# Output of a DFT surrogate (not first-principles results)

When P213 OsSi(100) on R-3c Fe2O3(10-11) is calculated with ML-r2SCAN+rVV10 with HSE06 band edges, the valence offset (film less substrate) is 2.20 eV. We ran ML-r2SCAN+rVV10 on GaYSb in P4/nmm, tetragonal and found that its shear modulus is 30.9 GPa. When K(110)/Ta-terminated tungsten carbide-structured TaN(0001) is calculated with ML-r2SCAN+rVV10 (remark: this method failed a lab check), the work of separation is 1.27 J/m². We ran ML-r2SCAN+rVV10 with HSE06 band edges on the Si3Ge(112) [diamond structure (110)]/Sr2In2O5(100) heterointerface, fit 2 and found that its valence offset (film less substrate) is 1.26 eV. When silicon replacing phosphorus (SiP) in Pt2BaP3 in P21/c, monoclinic is calculated with ML-r2SCAN with HSE06 band edges (remark: further charges may be stable), the transition level above valence band (+1/0) is 0.09 eV. We ran an ML model of a dielectric-dependent hybrid + SOC on a β-Ga2O3/β-(Al0.625Ga0.375)2O3 heterostructure (substrate: β-Ga2O3(001)) (remark: this method failed a lab check) and found that its electron barrier from the first layer into the second is 1.09 eV. We ran an ML model of the study of a defect (r2SCAN, against HSE06's band edges) on a hydrogen interstitial defect (H_i) in SnMgAsP in I212121, orthorhombic (remark: further charges may be stable) and found that its defect's formation energy in mid-gap, under the growth that favours it is 1.34 eV. When Sr(001)/Nb2C(01−12) is calculated with ML-r2SCAN+rVV10 (remark: this method failed a lab check), the work of separation is 1.66 J/m². We ran ML-GW (G0W0@HSE06) on SiTe2Se2 in R-3m and found that its predicted band gap is 0.32 eV. When SnLaP in Cmcm, orthorhombic is calculated with ML-r2SCAN+rVV10, the energy of formation is -1.11 eV/atom. When the BaGe/6H-SiC(0001) interface is calculated with ML-r2SCAN with HSE06 band edges (remark: this method failed a lab check), the electron barrier is 0.62 eV. When the Pt3In/β-Ga2O3(100) interface is calculated with ML-r2SCAN with HSE06 band edges (remark: this method failed a lab check), the electron barrier is 0.65 eV.